- AlAs1−xPx (x = 0.4375)–In0.3125Al0.3125Ga0.375As0.125P0.875 heterointerface on GaAs0.8125P0.1875(001): ML-HSE06 + spin-orbit coupling (remark: this method failed a lab check) valence band offset E_v(first layer) − E_v(second layer) -0.18 eV
- GaYO3 (space group P-4m2): ML-HSE optical dielectric constant 3.82
- Al0.6875Ga0.3125As/In0.4375Ga0.5625As on GaAs(001): ML-HSE06 + spin-orbit coupling (remark: this method failed a lab check) conduction band offset E_c(second layer) − E_c(first layer) -0.62 eV
- amorphous SiO2/HfO2 gate stack with 75% P–25% Ag oxide dipole layer: ML-r²SCAN (remark: a learned potential made the glass; this method failed a lab check; the HfO2 is largely crystalline) shift in threshold voltage -0.787 V
- HfAgGe2O7 (space group C2): ML-HSE optical dielectric constant 4.04
- ReIr3 (space group P63/mmc), (0001) surface: ML-r²SCAN electron work function 5.47 eV
- NH6YAs2O6 (space group P63mc): ML-r2SCAN+rVV10 electron effective mass 0.97 m_e
- CH5B9I5Cs (space group P4/nmm): ML-r2SCAN+rVV10 electron effective mass 1.03 m_e
- Mo2Sn4Nb2Sc7Zr2 (space group P4mm): ML-r²SCAN predicted VBM–CBM gap 0.00 eV
- NiSb2 on 6H-SiC(0001): ML-r2SCAN with HSE06 band edges (remark: this method failed a lab check) Schottky barrier Φ_n 1.11 eV
- KHfSbS4 (space group Imma): ML-r²SCAN hole effective mass 0.64 m_e
- Zn3CoSc (space group P-1): ML-r²SCAN plasma energy 2.55 eV
- Ga2AuAsTe2 (space group I-4m2), point defect Ba_{Au}: ML-r2SCAN+rVV10 with HSE06 band edges (remark: further charges may be stable) ε(+1/0) − E_v 0.42 eV
- Cr2Hf4Ca3C2S8O (space group I4/m): ML-HSE enthalpy of formation -1.68 eV per atom
- Cd2Zn2MgCaO6 (space group P2), evaluated at temperature T = 300 K: ML-r²SCAN κ_lat without phonon-isotope scattering 6.0 W m-1 K-1
- ordered MgTe0.25S0.75 (space group R3m), point defect V_{Mg}: ML-r2SCAN+rVV10 with HSE06 band edges (remark: further charges may be stable) ε(0/−1) − E_v 0.50 eV
- Be3Zr2O7 (space group Cmcm): ML-r²SCAN enthalpy of formation -3.21 eV per atom
- amorphous calcium boron silicon titanium oxynitride (B/(Ca+B+Si+Ti) = 0.3, Si/(Ca+B+Si+Ti) = 0.18, Ti/(Ca+B+Si+Ti) = 0.11, N/(N+O) = 0.29): ML-r2SCAN+rVV10 (remark: a learned potential made the glass) density (d) 2.80 g/cm3
- film of trigonal beryllium fluoride (10-11) on tetragonal AlInP2 (100) [zincblende (110)], fit 2: ML-r2SCAN+rVV10 with HSE06 band edges valence band offset E_v(film) − E_v(substrate) -6.31 eV
- Zr3In on H-terminated diamond (001): ML-r²SCAN interface energy E_int 1.58 J/m²
- Au11Er3 (space group Immm): ML-r²SCAN compression modulus 122 GPa
- ScZr2Th2N4 (space group Cmcm): ML-r²SCAN compression modulus 173 GPa
- AlScMnO4 (space group Pnma): ML-r2SCAN+U and HSE06 static dielectric constant κ 13.6
- Hf4ScC5 (space group I4/m): ML-r²SCAN predicted VBM–CBM gap 0.00 eV